# Machine-learning estimates for materials that may not exist (not first-principles results)

- Hg solute in Ni at 550 K: ML-r²SCAN ΔG_seg at grain boundaries -0.81 eV
- Rh solute in Al at 800 K: ML-r²SCAN ΔG_seg at grain boundaries -0.51 eV
- H solute in Ta at 850 K: ML-r²SCAN ΔG_seg at grain boundaries -0.59 eV
- Na in Ag at 900 K: ML-r²SCAN ΔG_seg at grain boundaries -0.23 eV